Learned estimates of DFT results for real and hypothetical materials (not simulated directly).

When MgFe10P3Cl3O17 (space group I-4) is calculated with ML-r2SCAN+U, the bulk modulus K is 74 GPa. When a neutral Ga vacancy (VGa) in GaScMo2 (space group P63/mmc, no. 194) (Ga-rich growth conditions) is calculated with ML-r2SCAN+rVV10, the ΔEf is 3.2 eV. When Zr6CN5 (space group C2/m, no. 12) is calculated with ML-r²SCAN, the room-temperature resistivity is 17 μΩ cm. We ran an ML model of a learned potential on melt-quenched amorphous Al0.43Si0.34Sc0.23O1.278N0.262 and found that its density is 3.0 g cm⁻³.